Machine-learning estimates

| Formula | Symmetry | Case | Method | Result |
|---|---|---|---|---|
| monoclinic Cr2Pd4Pt3 | C2/m, No. 12 | - | ML-DFT (r2SCAN) | ΔEf with SOC -0.20 eV per atom |
| rhombohedral LaMgV4Ga2 | R-3m, No. 166 | - | ML-DFT (r2SCAN) | ε2^inter(1 eV) 32.5 |
| Mg4P6N12Se | I-43m | at 300 K | ML-DFT (r2SCAN) | thermal-conductivity-weighted median phonon lifetime 42 ps |
| monoclinic Ca6GeRu2S12 | C2/m, No. 12 | - | ML-DFT (r2SCAN) | elastic constant C11 101 GPa |